Machine-learning estimates for possibly hypothetical materials (not first-principles results).

crystal & symmetry & theory & static dielectric constant ε0 \\
\hline
CuEuFSe & P4/nmm & ML-r²SCAN and HSE06 & 13.1 \\
Mg3Sc2N4 & P-3m1 & ML-HSE06 hybrid DFT & 31.2 \\
BaCoO6Ru & P-1 & ML-r²SCAN and HSE06 & 16.7 \\
Ca2MgTeS6 & C2/m & ML-HSE06 hybrid DFT & 16.2 \\
MgP2Si & I-42d & ML-r2SCAN meta-GGA & 10.1 \\
ZnCo2MnO4 & P-1 & ML-PBEsol+U & 15.7 \\
Ge4MgN6 & C2/m & ML-HSE06 hybrid DFT & 10.6 \\
GeInS3 & R-3 & ML-r²SCAN+rVV10 and PBEsol & 12.4 \\
CaRe3(OH)3S4·3H2O & P-3 & ML-HSE06 hybrid DFT & 7.9 \\
La3RbS7Si & P63 & ML-r2SCAN meta-GGA & 14.5 \\
CsCu2I4OY & Pmma & ML-r²SCAN and HSE06 & 7.8 \\
AgAl2F12Na5 & R3 & ML-r2SCAN meta-GGA & 8.2 \\
Cd9Se2Te12Tl6 & I-4 & ML-r2SCAN meta-GGA & 20.2 \\
FNdO & P4/nmm & ML-r2SCAN meta-GGA & 13.1 \\
F6NaSr & P-1 & ML-r²SCAN and HSE06 & 11.1 \\
KLi2Sb & F-43m & ML-r2SCAN meta-GGA & 13.3 \\